Estimates for ideal, clean interfaces

[estimated r2SCAN+rVV10] I41/amd WB(001) on R-3m NaScO2(0001) (remark: this method failed a lab check: work of separation): work of separation = 0.67 J/m²